A (100) slab of orthorhombic Ti2TcO6 (space group Imm2) was studied in ML-DFT (r2SCAN), where its ionization potential equals 6.1 eV.
A (310) slab of monoclinic Ba2UZrO6 (space group C2/m) (from the bulk band edges) was studied in ML-hybrid DFT (HSE06), where its ionization potential equals 3.9 eV.
Within ML-r2SCAN+rVV10 with HSE06 band edges, a P-3m1 PtSe2 (0001) contact to P-4m2 InGaP2 (100) [zincblende (110)] (remark: this method failed a lab check) is found to have an electron barrier of 1.1 eV.
The (112) surface of Ga6Cu3Ni2Ag5 (space group I4mm) was studied in ML-DFT (r2SCAN), where its adsorption energy of F by r2SCAN equals -0.8 eV.
Within ML-DFT (r2SCAN), a neutral vacant Li site in tetragonal LiAlC (space group P4/nmm) (lithium-rich environment) is found to have a formation energy of 1.6 eV.
a-Hf36Se64 was studied in ML-r2SCAN+rVV10 (remark: a learned potential made the glass), where its density equals 8.4 g/cm³.
The (001) surface of ZrTi2B3 (space group P4/mmm) was studied in ML-DFT (r2SCAN), where its work function equals 3.6 eV.
Within an ML model of the study of a defect (r2SCAN, against HSE06's band edges), a Be interstitial defect in tetragonal TaOBr3 (space group P42/mnm) (remark: further charges may be stable) is found to have a defect's formation energy in mid-gap, under the growth that favours it of 0.1 eV.
Fe3Si on BP(110) was studied in ML-DFT (r2SCAN), where its interface energy equals 2.6 J/m².
a-Ti0.8Al0.16Nb0.04O1.94 was studied in ML-r2SCAN+rVV10 (remark: a learned potential made the glass), where its Young's modulus equals 128 GPa.
A (121) slab of orthorhombic Gd7Zr3Sc24Os5 (space group Ibam) was studied in ML-RPBE, where its adsorption energy of H by RPBE equals -0.9 eV.
Within ML-DFT (r2SCAN), a (201) slab of tetragonal LaEu2Au2 (space group P4/mbm) is found to have an adsorption energy of N by r2SCAN of -2.1 eV.
Within ML-DFT (r2SCAN), tetragonal LaY2Au3 (space group P4/mmm) is found to have a bulk modulus of 85 GPa.
Within ML-r2SCAN+rVV10, a (102) slab of tetragonal B2O (space group P4/mmm) is found to have a surface energy of 2.1 J/m².
Within ML-DFT (r2SCAN), a-Ga0.79Ta0.21O1.71 (remark: a learned potential made the glass) is found to have a static dielectric constant of 12.
tetragonal ScNi4Zn8 (space group I4/mmm) was studied in ML-DFT (r2SCAN), where its formation energy equals -0.3 eV per atom.